Rough figures, taken from calculations and perturbed at random.

The approximate r2SCAN+rVV10 unrelaxed work of separation for Mg(10-10)/ML MoTe<sub>2</sub> is 0.15 J/m².
The value we adopt for the approximate r2SCAN unrelaxed work of separation of the crystalline Mo<sub>3</sub>NbC<sub>4</sub>–ZrO<sub>2</sub> interface (remark: a learned potential made the glass) is about 1.2 J/m².
For a system consisting of VS<sub>2</sub>/ML PtSe<sub>2</sub>, the approximate r2SCAN+rVV10 unrelaxed work of separation is about 0.1 J/m².
For reference, the approximate r2SCAN unrelaxed work of separation for the crystalline Ni<sub>3</sub>Al–HfO<sub>2</sub> interface, with 7 interfacial O atoms per nm² (remark: a learned potential made the glass) is 3.4 J/m².
For the Be<sub>3</sub>Bi–HfSiO<sub>4</sub> interface (remark: a learned potential made the glass), the unrelaxed work of separation expected from approximate r2SCAN is about 0.72 J/m².
For the crystalline Nb<sub>3</sub>Ti–Al<sub>2</sub>O<sub>3</sub> interface, with 4.5 interfacial O atoms per nm² (remark: a learned potential made the glass), approximate r2SCAN gives the unrelaxed work of separation as about 1.9 J/m².
The approximate r2SCAN value of the unrelaxed work of separation for crystalline Pt3Al on amorphous ZrO2 with 7 O/nm² between them (remark: a learned potential made the glass) is about 3.38 J/m².
For the NbRu–Al<sub>2</sub>O<sub>3</sub> interface (remark: a learned potential made the glass), the unrelaxed work of separation at the approximate r2SCAN level of theory is 2.2 J/m².
Evaluating the unrelaxed work of separation for Td-WTe<sub>2</sub>/ML PbI<sub>2</sub> with approximate r2SCAN+rVV10 gives 0.41 J/m².
